# Neural-network predictions for real and hypothetical materials (not simulated directly)

Task: estimate the ML-HSE06 on a learned potential's paths result for V(Li) migration in LiMnAs (space group #129) (ion charge: 2, path: the easiest).
Answer: migration barrier 0.65 eV

Q: What does ML-GW (G0W0@r²SCAN) give for AlTi4Se4S4 (space group #216)?
A: The estimated band gap is 0.53 eV.

Q: What does ML-r²SCAN+rVV10 give for GaSiS3 (space group #162)?
A: The mean lattice thermal conductivity with one isotope of each element at 300 K by the Boltzmann equation in r2SCAN is 3.5 W/(m K).

Task: estimate the ML-DFT-r2SCAN result for Ti4AlC3 (space group #194).
Answer: estimated band gap 0.00 eV

Task: estimate the ML-r²SCAN+rVV10 result for Fm-3m SrF2(110) on Ia-3 Dy2O3(110) (remark: this method failed a lab check).
Answer: work of separation 1.69 J/m²

Task: estimate the ML-DFT-r2SCAN result for Ba2Sr4YAuSO13 (space group #67).
Answer: mean electron effective mass 1.85 m_e

Q: What does ML-r²SCAN+rVV10 with HSE06 band edges give for the ZrO2(210) (polar orthorhombic hafnia type)–Bi(0001) interface?
A: The electron barrier is 2.22 eV.

Task: estimate the ML-DFT-HSE06 result for a Sr2B5O9(OH)·H2O(301) slab (space group #1) (from the bulk band edges).
Answer: ionization energy 7.48 eV

Task: estimate the ML-r²SCAN+rVV10 result for amorphous Zn54Sb46 oxide (remark: a learned potential made the glass).
Answer: density 5.92 g/cm³

Q: What does ML-r²SCAN+rVV10 give for the (11-20) surface of BaSrBiAt (space group R3m)?
A: The ionization energy is 3.53 eV.

Q: What does ML-r²SCAN+rVV10 give for 2L-AgS2I (remark: this method failed a lab check)?
A: The work of separation is 0.273 J/m².

Q: What does ML-HSE06 + SOC give for the interface of In0.5625Al0.25Ga0.1875As with Al0.625Ga0.375P0.3125Sb0.6875 on a (001) InP substrate (remark: this method failed a lab check)?
A: The hole barrier from the first layer into the second is -0.37 eV.

Q: What does ML-r²SCAN+rVV10 with HSE06 band edges give for R-3c AlF3(01-12) on Pmc21 ScAlN2(100) [wurtzite (11-20)]?
A: The valence offset (film less substrate) is -5.20 eV.

Task: estimate the ML-r²SCAN+rVV10 result for Na2PtCl6 (space group #225) (remark: without LO-TO splitting).
Answer: highest zone-center phonon frequency 347 cm-1

Task: estimate the ML-DFT-r2SCAN result for glassy Si0.77B0.23O1.169N0.477 (remark: a learned potential made the glass).
Answer: static dielectric constant 4.67

Task: estimate the ML-HSE06 + SOC result for Si0.0625Ge0.9375/Si0.65625Ge0.34375 on Si0.5Ge0.5(001) (remark: this method failed a lab check).
Answer: electron barrier from the first layer into the second -0.37 eV

Task: estimate the ML-r²SCAN with HSE06 band edges result for substitutional Mg on the In site in Rh2O3(II)-type indium oxide (optimal growth conditions for forming the defect) (remark: further charges may be stable).
Answer: formation energy with Fermi level in mid gap 1.77 eV

Q: What does ML-r²SCAN+rVV10 give for Li2SeI (space group #164)?
A: The formation energy is -1.15 eV/atom.

Task: estimate the ML model of the study of adsorption in HSE06+D4 (starting from r²SCAN's structures) result for a LaTa3S9(001) slab (space group #15).
Answer: adsorption energy of OH by HSE06+D4 0.79 eV

Q: What does ML-r²SCAN with hybrid band edges give for amorphous Sr0.5Ta0.5O1.07N0.46 on GaN (remark: a learned potential made the glass; this method failed a lab check)?
A: The electron barrier is 1.48 eV.

Q: What does an ML model of a learned potential give for glassy 36.6Y2O3–26Al2O3–29.3SiO2–8.1TiO2 (mol%)?
A: The density is 3.97 g/cm³.

Q: What does ML-DFT-r2SCAN give for Hf2Au2Sn (space group P4/mbm)?
A: The plasma frequency is 2.90 eV.

Task: estimate the ML-DFT-PBEsol result for Fe5Ni (space group #65).
Answer: phonon-limited resistivity at 300 K 7.0 μΩ cm

Task: estimate the ML-r²SCAN+rVV10 result for Zn12Sb9As2N (space group #57).
Answer: bulk modulus 63 GPa

Task: estimate the ML-DFT-r2SCAN result for the neutral Cu vacancy in AgCuSn2S4 (space group #42) (under copper-rich conditions).
Answer: formation energy 0.51 eV

Q: What does ML-r²SCAN with HSE06 band edges give for a Cr3Ga contact on CdTe(110) (remark: this method failed a lab check)?
A: The electron barrier is 0.06 eV.

Q: What does an ML model of the study of a defect (r²SCAN, against HSE06's band edges) give for the F interstitial in Ga2TiO5 (space group #9) (remark: further charges may be stable)?
A: The defect's formation energy in mid-gap, under the growth that favours it is 3.14 eV.

Task: estimate the ML-DFT-r2SCAN result for C7H18N2 (space group #36).
Answer: mean lattice thermal conductivity with one isotope of each element at 300 K by the Boltzmann equation in r2SCAN 1.51 W/(m K)

Q: What does ML-DFT-r2SCAN give for NaGeOAs (space group #29)?
A: The electronic permittivity is 5.47.

Task: estimate the ML-DFT-r2SCAN result for a Ni3B contact on CdSe(000-1).
Answer: interface energy 1.33 J/m²

Task: estimate the ML-DFT-r2SCAN result for Hf5Sc3Al5Ru4Au3 (space group #10).
Answer: phonon-limited resistivity at 300 K 52 μΩ cm

Task: estimate the ML-HSE06 + SOC result for Al0.75Ga0.25P/AlAs0.875P0.125 on GaAs0.75Sb0.25(001) (remark: this method failed a lab check).
Answer: electron barrier from the first layer into the second 0.26 eV